LiBSe₂ (space group Pna2₁, no. 33), point defect Mg_{B} / ML-r2SCAN with HSE06 band edges (remark: further charges may be stable) / (0/−) CTL above the VBM 0.5 eV
Fr₂NaScF₆ (space group Fm3̄m, no. 225), point defect Vac_{F} / ML-r2SCAN with HSE06 band edges (remark: further charges may be stable) / (0/−) CTL above the VBM 8.4 eV
In3AlSb4 (space group P-43m), Mg on Al's site / ML-r2SCAN+rVV10 with HSE06 band edges (remark: further charges may be stable) / (0/−) CTL above the VBM 0.0 eV
barium nonahydridorhenate (space group P6₃/mmc, no. 194), point defect Hᵢ / ML-HSE06 (remark: further charges may be stable) / (0/−) CTL above the VBM 3.5 eV
ScZn₆InTe₃Se₅ (space group P2₁3, no. 198), point defect Vac_{Zn} / ML-r2SCAN with HSE06 band edges (remark: further charges may be stable) / (0/−) CTL above the VBM 0.4 eV
MgInGaO₄ (space group R3m, no. 160), point defect Ag_{Ga} / ML-r2SCAN with HSE06 band edges (remark: further charges may be stable) / (0/−) CTL above the VBM 2.3 eV
Mg₂SnGeN₄ (space group Pmn2₁, no. 31), point defect Ga_{Sn} / ML-HSE06 (remark: further charges may be stable) / (0/−) CTL above the VBM 0.7 eV
K₃BAs₂ (space group C2/c, no. 15), point defect C_{As} / ML-HSE06 (remark: further charges may be stable) / (0/−) CTL above the VBM 1.2 eV
zirconium fluoride (space group P2₁/c, no. 14), point defect Hᵢ / ML-r2SCAN with HSE06 band edges (remark: further charges may be stable) / (0/−) CTL above the VBM 6.8 eV
BeGeAs2 (space group I-42d), Li on Be's site / ML-HSE06 (remark: further charges may be stable) / (0/−) CTL above the VBM 0.0 eV
Pd₂InF₇ (space group P2₁2₁2, no. 18), point defect Hᵢ / ML-HSE06 (remark: further charges may be stable) / (0/−) CTL above the VBM 2.7 eV
CaGaF₅ (space group C2/c, no. 15), point defect Fᵢ / ML-r2SCAN with HSE06 band edges (remark: further charges may be stable) / (0/−) CTL above the VBM 2.7 eV
IrSb₃S₆ (space group P2₁/m, no. 11), point defect Vac_{S} / ML-r2SCAN+rVV10 with HSE06 band edges (remark: further charges may be stable) / (0/−) CTL above the VBM 0.8 eV
Na₃SmSc₂Si₃S₁₂ (space group P2₁, no. 4), point defect F_{S} / ML-r2SCAN+rVV10 with HSE06 band edges (remark: further charges may be stable; 4f levels left out) / (0/−) CTL above the VBM 3.1 eV
PbVO2(SeO3)F (space group Pbca), Pb vacancy / ML-r2SCAN with HSE06 band edges (remark: further charges may be stable) / (0/−) CTL above the VBM 0.9 eV
BaCuScTe₂Se (space group Cmcm, no. 63), point defect K_{Ba} / ML-HSE06 (remark: further charges may be stable) / (0/−) CTL above the VBM 0.0 eV
C₂H₇NS (space group Cc, no. 9), point defect Vac_{C} / ML-HSE06 (remark: further charges may be stable) / (0/−) CTL above the VBM 3.5 eV
Cs₂Te₃ (space group Cmc2₁, no. 36), point defect I_{Te} / ML-r2SCAN+rVV10 with HSE06 band edges (remark: further charges may be stable) / (0/−) CTL above the VBM 1.0 eV
Ba₃Ga₇Ag₇Ge₁₅O₄₇ (space group C2/m, no. 12), point defect Vac_{Ag} / ML-DD-RSH-CAM (remark: further charges may be stable) / (0/−) CTL above the VBM 1.5 eV
In₃GaO₆ (space group Ia3̄, no. 206), point defect Co_{Ga} / ML-HSE06 (remark: further charges may be stable) / (0/−) CTL above the VBM 1.9 eV
HgBe₂Te₃ (space group Fdd2, no. 43), point defect F_{Te} / ML-r2SCAN+rVV10 with HSE06 band edges (remark: further charges may be stable) / (0/−) CTL above the VBM 0.7 eV
Li₂Mg₃TiO₆ (space group C2/m, no. 12), point defect Pr_{Li} / ML-HSE06 (remark: further charges may be stable; 4f levels left out) / (0/−) CTL above the VBM 4.7 eV
Ac₂HfS₅ (space group Pnma, no. 62), point defect Vac_{Hf} / ML-r2SCAN+rVV10 with HSE06 band edges (remark: further charges may be stable) / (0/−) CTL above the VBM 1.0 eV
InGaAlSb₃ (space group Imm2, no. 44), point defect Co_{In} / ML-DD-RSH-CAM (remark: further charges may be stable) / (0/−) CTL above the VBM 0.0 eV
AgAl₃As₂Se₂ (space group P4̄m2, no. 115), point defect Mg_{Al} / ML-HSE06 (remark: further charges may be stable) / (0/−) CTL above the VBM 0.1 eV
Cu2Al2TeSe3 (space group C2), interstitial H / ML-r2SCAN with HSE06 band edges (remark: further charges may be stable) / (0/−) CTL above the VBM 0.9 eV
LaCoS (space group F4̄3m, no. 216), point defect F_{S} / ML-HSE06 (remark: further charges may be stable) / (0/−) CTL above the VBM 1.1 eV
Ta3Ga2Cu9Si2Se14 (space group P-43m), interstitial Ta / ML-r2SCAN with HSE06 band edges (remark: further charges may be stable) / (0/−) CTL above the VBM 1.6 eV
copper aluminum sulfide (space group I4̄2d, no. 122), point defect Cu_{Al} / ML-r2SCAN with HSE06 band edges (remark: further charges may be stable) / (0/−) CTL above the VBM 1.0 eV
Cu2ZnSnSe2S2 (space group C2), Ni on Cu's site / ML-r2SCAN with HSE06 band edges (remark: further charges may be stable) / (0/−) CTL above the VBM 1.1 eV
GaAl₄Sb₅ (space group Imm2, no. 44), point defect C_{Sb} / ML-r2SCAN+rVV10 with HSE06 band edges (remark: further charges may be stable) / (0/−) CTL above the VBM 0.0 eV
barium thiosilicate (space group Pnma, no. 62), point defect F_{S} / ML-r2SCAN with HSE06 band edges (remark: further charges may be stable) / (0/−) CTL above the VBM 2.8 eV